Estimated by a model fitted to DFT

* monoclinic ZrO2, substitutional Ge on the Zr site next to one K atom in an interstitial position: ML-predicted HSE06 binding energy in the neutral charge state 1.88 eV
* diamond cubic Si, gold in place of one silicon atom paired with an extra, interstitial potassium atom: estimated HSE06 reaction energy gain for Au_Si(-1) + K_i(+1) → Au_Si–K_i(0) 0.71 eV
* orthorhombic Si2N2O, Ag occupying one Si site next to Ta at a site normally held by Si: surrogate HSE06 charge-neutral pair binding energy 4.45 eV
* zinc-blende InP, Ca_In-Cl_P pair: ML-estimated HSE06 stabilization energy of the pair in Ca_In(-1) + Cl_P(+2) → Ca_In–Cl_P(+1) 1.13 eV
* wurtzite ZnO (P63mc), In-on-Zn substitution as a nearest neighbour of a single Te atom replacing O: ML-HSE06 binding energy (positive if they attract) (between neutral defects) 0.01 eV
* wurtzite AlN (P63mc), complex of a Be atom occupying an Al site and Sn at an Al site: ML-predicted HSE06 binding energy of the pair in charge state +1 0.14 eV
* 4H-SiC (P6₃mc), vanadium-for-silicon substitution complexed with a chlorine-for-silicon substitution: ML-DFT-HSE06 E_b (neutral defects, positive if bound) 1.17 eV
* α-quartz SiO2, Cd_Si substitutional defect adjacent to one O atom in an interstitial position: ML-estimated HSE06 equilibrium binding energy at mid-gap 0.79 eV
* Al2O3, substitutional S on the O sublattice diffusing with a O vacancy [-2], corundum: estimated HSE06 energy barrier for diffusion (excluding formation) 5.31 eV
* monoclinic HfO2, silicon on the hafnium site beside a Cd_Hf substitution: ML-HSE06 complex binding energy for total charge 0 1.04 eV
* tetragonal SrTiO3 (I4/mcm), complex of Al in place of one Ti atom and Sb substituting for Sr: ML-predicted HSE06 E_B (neutral) 2.99 eV
* alpha-quartz GeO2 (P3121), Ca_Ge-P_Ge pair: ML-estimated HSE06 (remark: shallow levels aren't counted) ε(+1/0) above the valence band maximum 1.66 eV
* WS2 (P63/mmc), +1 state of interstitial Br atoms, bulk 2H: ML-predicted HSE06 diffusion barrier 0.71 eV
* In0.5Ga0.5As, with In and Ga in alternate (001) planes (the real alloy is mostly random), Li_Ga substitution beside Al on the In site: surrogate HSE06 E_B (neutral) 0.06 eV
* HfZrO4 (Pc), Be on the Hf site next to a Na_Zr substitution, an ordered alloy: surrogate HSE06 (remark: shallow levels aren't counted) transition level below conduction band (-3/-5) 3.3 eV
* zinc-blende BAs, Ge_i carrying total charge +2: ML-r2SCAN hopping barrier for long-range diffusion 1.9 eV
* GaN, Cd_Ga–V_Ga pair carrying total charge -4, wurtzite: ML-estimated HSE06 rate-limiting migration barrier 2.28 eV
* zinc-blende SiGe, bismuth substituting for silicon beside a B_Ge substitution, an ordered alloy: estimated HSE06 E_B (neutral) 1.69 eV
* zircon-type ZrSiO4, Al on Si's site next to Re on Si's site: ML-estimated HSE06 charge-conserving binding energy for Al_Si(-1) + Re_Si(0) → Al_Si–Re_Si(-1) 0.06 eV
* InGaZnO4 (P2/m), Ta on Ga's site next to a vacancy of O, an ordered alloy: surrogate HSE06 charge-neutral pair binding energy -0.15 eV
* C (Fd-3m), nearest-neighbor pair of an extra, interstitial Mn atom and Mo in place of one C atom: estimated HSE06 stabilization energy of the pair in Mo_C(0) + Mn_i(+1) → Mo_C–Mn_i(+1) 2.24 eV
* CaF2, Pd_int with charge +2, fluorite-type: ML-estimated HSE06 migration barrier 2.07 eV
* hexagonal La2O3, Sn(i)^+2: estimated r2SCAN kinetic barrier to long-range diffusion 1.24 eV
* bixbyite In2O3, first-neighbour pair formed by substitutional Mo on the In site and interstitial C: ML-HSE06 binding energy of the complex formed via Mo_In(+1) + C_i(0) → Mo_In–C_i(+1) 1.36 eV
* zinc-blende GaP, O substituting for P with one Ca atom in place of a host Ga atom as its nearest neighbour: estimated HSE06 fixed-charge binding energy (q = -1) 1.22 eV
* zinc-blende GaAs, C atom at an interstitial site paired with a Li interstitial: ML-estimated HSE06 (remark: shallow levels aren't counted) energy of the +1/0 transition above the valence band top 0.74 eV
* monoclinic Ga2O3, single H interstitial immediately neighbouring substitutional Sr on the Ga site: ML-HSE06 complex binding energy, Sr_Ga(-1) + H_i(+1) → Sr_Ga–H_i(0) 0.74 eV
* diamond-cubic Ge (Fd-3m), S on Ge's site next to interstitial vanadium (V, which isn't a vacancy): ML-estimated DFT-HSE06 (remark: shallow levels aren't counted) trap level Et − Ev (1+/0) 0.6 eV
* rock-salt MgO, complex of a N_O substitution and Sr in place of one Mg atom: estimated HSE06 defect-pair binding energy for N_O(+3) + Sr_Mg(0) → N_O–Sr_Mg(+3) 0.81 eV